Predictions of a model fitted to DFT (not first-principles results).

At the ML-DFT (r2SCAN) level, silicon-nitrogen glass (73 at.% Si and 27 at.% N, 2.230 g/cc) (remark: a learned potential made the glass) shows a static dielectric constant ε0 of 13.5.
According to ML-r2SCAN with HSE06 band edges, Ni at the B position (Ni(B)) in takedaite (calcium orthoborate) (growth conditions most conducive to defect formation) (remark: further charges may be stable) has a formation energy with the Fermi level at midgap of 0.98 eV.